Estimates for ideal, clean interfaces

When a film of orthorhombic SrCaSi(001) on hexagonal BaNiO₃(101̄0) is calculated with ML-predicted r2SCAN+rVV10, the work of separation is 1.5 J/m².

We ran ML-predicted r2SCAN+rVV10 on a film of tetragonal Sn(100) on trigonal BaSb₂O₆(112̄0) (remark: this method failed a lab check: work of separation) and found that its work of separation is 1.2 J/m².

We ran ML-predicted r2SCAN+rVV10 on a film of cubic Mg₂Ge(110) on tetragonal CaHCl(001) and found that its work of separation is 0.2 J/m².

We ran ML-predicted r2SCAN+rVV10 on a film of orthorhombic GdAlO₃(100) on antifluorite K₂S(110) and found that its work of separation is 1 J/m².

We ran ML-predicted r2SCAN+rVV10 on a film of fcc Cu(100) on tetragonal CdZnTe₂(100) [zincblende (110)] (remark: this method failed a lab check: work of separation) and found that its work of separation is 1.3 J/m².

We ran ML-predicted r2SCAN+rVV10 on the MoB(112)–Sc(0001) interface (remark: this method has passed no lab check, and failed one on pairs that react) and found that its work of separation is 4 J/m².

We ran ML-predicted r2SCAN+rVV10 on a film of trigonal TiTe₂(0001) on cubic LaPd₃(110) and found that its work of separation is 1.5 J/m².

When the Mo-terminated SrMoO₃(001)–Rh(111) interface is calculated with ML-predicted r2SCAN+rVV10 (remark: this method has passed no lab check, and failed one on pairs that react), the work of separation is 2.8 J/m².

When a film of FeSi-type PdGa(110) on hexagonal PtSn(101̄0) is calculated with ML-predicted r2SCAN+rVV10, the work of separation is 2.4 J/m².

When a film of cubic AlAs(110) on rhombohedral KErS₂(101̄4) is calculated with ML-predicted r2SCAN+rVV10, the work of separation is 0.7 J/m².

We ran ML-predicted r2SCAN+rVV10 on a film of hexagonal MoN(101̄0) on tetragonal Cs₂HgO₂(101) (remark: this method failed a lab check: work of separation) and found that its work of separation is 0.4 J/m².

We ran ML-predicted r2SCAN+rVV10 on Pm-3n V3Sb(100) on R-3m NaRhO2(10-14) (remark: this method failed a lab check: work of separation) and found that its work of separation is 2.8 J/m².

We ran ML-predicted r2SCAN+rVV10 on Fm-3m Ir(111) on Pm-3m SrZrO3(110) (remark: this method failed a lab check: work of separation) and found that its work of separation is 1.6 J/m².

We ran ML-predicted r2SCAN+rVV10 on a film of TaN(112̄0) (P6̄m2) on orthorhombic Li₂PdO₂(011) (remark: this method failed a lab check: work of separation) and found that its work of separation is 3.4 J/m².

When Zn(0001) on YTaO4(010) (M′-fergusonite structure) is calculated with ML-predicted r2SCAN+rVV10 (remark: this method failed a lab check: a work of adhesion's change between two substrates), the work of separation is 0.5 J/m².

When a film of CuAu-type NbIr(110) on AlB2-type ThNi₂(101̄0) is calculated with ML-predicted r2SCAN+rVV10, the work of separation is 4.7 J/m².